Rough figures, taken from calculations and perturbed at random

| crystal | space group | system | theory | remark | result |
|---|---|---|---|---|---|
| Si | - | lattice vacancy adjacent to a substitutional Bi impurity (V_Si–Bi_Si) | approximate HSE06 | the host may rearrange around v_Si(-2) | binding energy of the complex for (Bi_Si–V_Si)[-] from Bi_Si[+] + V_Si[2-] (energy released on pairing) 2.09 eV |
| α-Al2O3 | #167 | N dopant on an O site adjacent to a N dopant on an O site (N_O–N_O) | approximate HSE06 | - | (2+/+) thermodynamic transition level above the valence band edge 1.62 eV |
| zinc-blende InP | F-43m | N on P's site next to Sn on In's site | approximate HSE06 | - | (+/0) thermodynamic transition level above the valence band edge 1.63 eV |
| rhombohedral AlLaO3 | - | H in an interstitial position adjacent to an Al-site vacancy (H_i–V_Al) | approximate HSE06 | the host may rearrange around v_Al–H_i(+2); the host may rearrange around v_Al(+2); a lower state of v_Al(+2) may be missing | binding energy of the complex for p-type limit, E_F = E_v (energy released on pairing) 0.86 eV |
| monoclinic ZrO2 | P21/c | C on O's site next to Mg on Zr's site | approximate HSE06 | - | binding energy of the complex for (C_O–Mg_Zr)[4-] from C_O[2-] + Mg_Zr[2-] (energy released on pairing) -1.46 eV |
| HfZrO4 | Pc | Ta on Hf's site next to a vacancy of Zr, an ordered alloy | approximate HSE06 | Ta_Hf–v_Zr can rearrange into a lower defect | (-/3-) thermodynamic transition level above the valence band edge 1.8 eV |
| A-type La2O3 | - | Sr dopant on a La site adjacent to a N dopant on an O site (Sr_La–N_O) | approximate HSE06 | the host may rearrange around N_O–Sr_La(+4); N_O–Sr_La(+4) may not be converged; the host may rearrange around N_O(+5); N_O(+5) may not be converged | binding energy of the complex for (N_O–Sr_La)[4+] from N_O[5+] + Sr_La[-] (energy released on pairing) 0.95 eV |
| molybdenite (MoS2) | #194 | Mo-site vacancy adjacent to a N dopant on a S site (V_Mo–N_S) | approximate HSE06 | N_S–v_Mo(-1) can rearrange into a lower defect; the host may rearrange around N_S–v_Mo(-2); N_S–v_Mo can rearrange into a lower defect | (-/2-) thermodynamic transition level above the valence band edge 0.5 eV |
| Ge | - | Li in an interstitial position adjacent to a lattice vacancy (Li_i–V_Ge) | approximate HSE06 | the atom fills the vacancy | binding energy of the complex for (V_Ge–Li_i)[0] from V_Ge[-] + Li_i[+] (energy released on pairing) 0.51 eV |
| beta-Ga2O3 | - | Li in an interstitial position adjacent to a C dopant on an O site (Li_i–C_O) | approximate HSE06 | - | binding energy of the complex for (C_O–Li_i)[-] from C_O[2-] + Li_i[+] (energy released on pairing) 1.6 eV |
| diamond (C) | - | substitutional B impurity adjacent to a substitutional B impurity (B_C–B_C) | approximate HSE06 | - | (0/-) thermodynamic transition level below the conduction band edge 3.86 eV |
| bixbyite Sc2O3 | #206 | migration of the P interstitial, -1 charge state | approximate HSE06 | - | 3D migration barrier 1.25 eV |